Approximate values: calculated results with some random noise added.

Based on approximate HSE06, the migration energy (E$_{m}$) parallel to [1 0 0] for Pt migration by the interstitial mechanism in HfZrO4 (Pc, ordered ferroelectric, charge 0) is estimated at about 1.27 eV.
The approximate r²SCAN value of the activation barrier for migration along the (0 0 1) plane (upper bound) for $\mathrm{V_{Ti}}$-mediated $\mathrm{Ni_{Ti}}$ diffusion in TiSi$_{2}$ (Fddd, C54) is 4.08 eV.
The work per unit area to separate the interface without relaxation for the crystalline W$_{3}$VC$_{4}$–amorphous ZrO$_{2}$ interface, interfacial oxygen 2 nm⁻² (remark: a learned potential made the glass), according to approximate r²SCAN, is about 3.01 J/m2.
If approximate dielectric-dependent hybrid + SOC is used for YScO3/LaAl0.75Sc0.25O3 on YScO3(001), the resulting valence band offset (YScO$_{3}$ relative to LaAl$_{0.75}$Sc$_{0.25}$O$_{3}$) is about -0.02 eV.
The predicted ΔE$_{seg}$ (In$_{0.25}$Ga$_{0.75}$As bulk → interface) for H as an interstitial at the interface of In0.25Ga0.75As on GaAs(001) (1.56×10¹⁴ per cm²), using approximate HSE06, is about 0.0 eV.
